Estimated by a model fitted to DFT

Calculations on Fm-3m Al(100) on I-4 ZnAl2Se4(100) with surrogate r2SCAN+rVV10 (remark: this method failed a lab check: work of separation) yield a work of separation W_sep of 0.46 J/m^2.